ML-DFT (r2SCAN) predicts that amorphous In59As28Hf13 oxide (remark: a learned potential made the glass) has a static dielectric constant of 14.5.
ML-hybrid DFT (HSE06) gives Bi2 In1 Li8 O12 Tl1 (P2) an electronic part of the relative permittivity (ε_el) of 4.07.
ML-r2SCAN+rVV10 predicts that scandium(0001) in contact with anti-anatase-type dimolybdenum nitride (101) (remark: this method failed a lab check) has an interfacial cleavage energy of 4.43 J/m^2.
ML-r2SCAN+U gives the nickel iron oxide Ni₂Fe₂O₅ (C2) a formation energy per atom of -1.44 eV per atom.
ML-DFT (r2SCAN) gives B1 K9 O6 (P1) a conduction-band effective mass of 0.53 m_e.
ML-DFT (r2SCAN) predicts that YFe₆Cu₆ intermetallic (Immm) has a formation energy per atom of 0.03 eV per atom.
ML-r2SCAN+rVV10 with HSE06 band edges predicts that the antimony(0001)/yttrium tantalate (001) contact (remark: this method failed a lab check) has an electron injection barrier of 1.39 eV.
ML-DFT (r2SCAN) predicts that SrLa7Fe4Si4 (Cmcm) has a formation energy per atom of -0.35 eV per atom.
ML-r2SCAN+rVV10 predicts that SnO₂-MgO-ZrO₂ glass (37 mol% MgO and 18 mol% ZrO₂, balance SnO₂) (remark: a learned potential made the glass) has an energy of formation from the elements of -2.49 eV per atom.
ML-r2SCAN, quasi-harmonic to first order gives ordered Ge₀.₂₅Si₀.₇₅C (P4̄m2) a r2SCAN-calculated average linear thermal expansivity at T = 300 K of 2.5 ppm/K.
ML-DFT (r2SCAN) predicts that the F–Au antisite pair in silver gold fluoride Ag₆AuF₁₂ (P1̄) (charge: 0) has a site-exchange energy for two neighboring atoms of 2.01 eV.
ML-DFT (r2SCAN) predicts that B3 Be2 La1 O8 (P1) (remark: without LO-TO splitting) has a highest Γ-point phonon frequency of 1241 cm⁻¹.
ML-DFT (r2SCAN) gives a neutral La vacancy in La2TiO5 (Pnma) (La-rich) a formation energy of 13.02 eV.
ML-r2SCAN+U gives orthorhombic perovskite CdTiO₃ (Pnma) a conduction-band effective mass of 0.83 m_e.
ML-RPBE predicts that a (0001) slab of A-Nd₂O₃ has a N adsorption energy (RPBE) of 2.38 eV.
ML-DFT (r2SCAN) predicts that the rubidium gold sulfide Rb₂Au₄S₃ (Pmmn) has a valence-band hole effective mass of 0.97 m_e.
ML-DFT (r2SCAN) predicts that the barium magnesium platinum nitride Ba₂Mg₂Pt₂N (I4₁/amd) has a shear modulus μ of 24.2 GPa.
ML-DFT (r2SCAN) predicts that an AlLa/a-Al₂O₃ gate stack (remark: a learned potential made the glass) has an unrelaxed W_sep of 2.35 J/m^2.
ML-DFT (r2SCAN) predicts that DyAlBi2Au4O12 (P21/m) has an ε(0) of 19.2.
ML-r2SCAN+rVV10 with HSE06 band edges predicts that SiC₂N₄(110) on a lead selenide (100) substrate, fit 2 has a band offset VBM(SiC₂N₄) − VBM(PbSe) of -2.61 eV.
ML-r2SCAN+rVV10 gives As2 Ca5 O2 (Cm) (remark: without LO-TO splitting) a highest Γ-point phonon frequency of 459 cm⁻¹.
ML-DFT (r2SCAN) gives titanium diboride on a silicon(111) substrate, with Mo segregated at the interface a specific interfacial energy of 1.67 J/m^2.
ML-r2SCAN+rVV10 with HSE06 band edges predicts that single-layer gallium telluride on a cadmium(101̄0) electrode (remark: this method failed a lab check) has an electron injection barrier of 0.53 eV.
ML-DFT (r2SCAN) predicts that Be3Re on amorphous HfSiO4 with 4.5 O/nm² between them (remark: a learned potential made the glass) has an unrelaxed W_sep of 2.47 J/m^2.